# Predictions of a model fitted to DFT for known or invented materials (not simulated directly)

ML-r2SCAN+rVV10 with HSE06 band edges predicts that monolayer InSe on Ru(10-11) (remark: this method failed a lab check) has an electron barrier of 1.0 eV.
ML-r2SCAN+rVV10 with HSE06 band edges gives monolayer α-In2Se3 (tetrahedral In down) supported on ZrN(100) (remark: this method failed a lab check) an electron barrier of 0.0 eV.
ML-r2SCAN+rVV10 with HSE06 band edges predicts that monolayer HfS2 supported on Bi(0001) (remark: this method failed a lab check) has an electron barrier of 0.2 eV.
ML-r2SCAN+rVV10 with HSE06 band edges gives monolayer WSe2 supported on IrO2(110) (remark: this method failed a lab check) an electron barrier of 1.7 eV.
ML-r2SCAN+rVV10 with HSE06 band edges predicts that monolayer MoSSe (Se side down) supported on Sb(01-12) (remark: this method failed a lab check) has an electron barrier of 0.7 eV.
ML-r2SCAN+rVV10 with HSE06 band edges gives monolayer MoSSe (S side down) supported on Ir(110) (remark: this method failed a lab check) an electron barrier of 0.7 eV.
ML-r2SCAN+rVV10 with HSE06 band edges gives monolayer Bi2Se3 on TiS2 (remark: this method failed a lab check) an electron barrier of 0.4 eV.
ML-r2SCAN+rVV10 with HSE06 band edges predicts that monolayer MoSi2N4 supported on NbS2 (remark: this method failed a lab check) has an electron barrier of 2.0 eV.
ML-r2SCAN+rVV10 with HSE06 band edges predicts that monolayer ZrS3 supported on NbSe2 (remark: this method failed a lab check) has an electron barrier of 1.1 eV.
ML-r2SCAN+rVV10 with HSE06 band edges predicts that monolayer PtSe2 on CuZn(110) (remark: this method failed a lab check) has an electron barrier of 0.9 eV.
ML-r2SCAN+rVV10 with HSE06 band edges gives monolayer ZrSe2 supported on NbS2 (remark: this method failed a lab check) an electron barrier of 1.0 eV.
ML-r2SCAN+rVV10 with HSE06 band edges predicts that monolayer α-In2Se3 (tetrahedral In down) supported on Cd(10-10) (remark: this method failed a lab check) has an electron barrier of 0.2 eV.
ML-r2SCAN+rVV10 with HSE06 band edges predicts that monolayer PtTe2 supported on Pt(110) (remark: this method failed a lab check) has an electron barrier of 1.0 eV.
ML-r2SCAN+rVV10 with HSE06 band edges predicts that monolayer GeS supported on Zn(10-10) (remark: this method failed a lab check) has an electron barrier of 0.9 eV.
ML-r2SCAN+rVV10 with HSE06 band edges gives monolayer SnO on Sn(100) (remark: this method failed a lab check) an electron barrier of 1.8 eV.
ML-r2SCAN+rVV10 with HSE06 band edges gives monolayer PbI2 supported on PdTe2 (remark: this method failed a lab check) an electron barrier of 0.5 eV.
ML-r2SCAN+rVV10 with HSE06 band edges predicts that monolayer Bi2Se3 supported on Pb(111) (remark: this method failed a lab check) has an electron barrier of -0.8 eV.
ML-r2SCAN+rVV10 with HSE06 band edges predicts that monolayer PtSe2 supported on Td-MoTe2 (remark: this method failed a lab check) has an electron barrier of 0.8 eV.
ML-r2SCAN+rVV10 with HSE06 band edges gives monolayer α-In2Se3 (octahedral In down) supported on WSi2(110) (remark: this method failed a lab check) an electron barrier of -0.5 eV.
ML-r2SCAN+rVV10 with HSE06 band edges gives monolayer PtSe2 supported on TiN(100) (remark: this method failed a lab check) an electron barrier of 0.5 eV.
ML-r2SCAN+rVV10 with HSE06 band edges predicts that monolayer GeSe supported on Pd(100) (remark: this method failed a lab check) has an electron barrier of 0.8 eV.
ML-r2SCAN+rVV10 with HSE06 band edges predicts that monolayer phosphorene supported on Pd(110) (remark: this method failed a lab check) has an electron barrier of 0.6 eV.
ML-r2SCAN+rVV10 with HSE06 band edges predicts that monolayer WSi2N4 supported on Ti3C2Cl2 (remark: this method failed a lab check) has an electron barrier of 1.9 eV.
ML-r2SCAN+rVV10 with HSE06 band edges gives monolayer PtTe2 on 1T-TaS2 (remark: this method failed a lab check) an electron barrier of 0.8 eV.
ML-r2SCAN+rVV10 with HSE06 band edges gives monolayer antimonene on Ru(11-20) (remark: this method failed a lab check) an electron barrier of 1.0 eV.
ML-r2SCAN+rVV10 with HSE06 band edges gives monolayer antimonene supported on Hf(0001) (remark: this method failed a lab check) an electron barrier of 0.8 eV.
ML-r2SCAN+rVV10 with HSE06 band edges predicts that monolayer GaTe on As(01-12) (remark: this method failed a lab check) has an electron barrier of 0.8 eV.
ML-r2SCAN+rVV10 with HSE06 band edges gives monolayer SnS2 supported on HfSiS (remark: this method failed a lab check) an electron barrier of 0.2 eV.
ML-r2SCAN+rVV10 with HSE06 band edges predicts that monolayer SnSe supported on Mg(0001) (remark: this method failed a lab check) has an electron barrier of 0.5 eV.
ML-r2SCAN+rVV10 with HSE06 band edges predicts that monolayer Bi2Se3 supported on TaS2 (remark: this method failed a lab check) has an electron barrier of 0.5 eV.
ML-r2SCAN+rVV10 with HSE06 band edges predicts that monolayer PtS2 supported on AuIn2(111) (remark: this method failed a lab check) has an electron barrier of 0.8 eV.
ML-r2SCAN+rVV10 with HSE06 band edges gives monolayer PtS2 supported on Ta2Se (remark: this method failed a lab check) an electron barrier of 0.5 eV.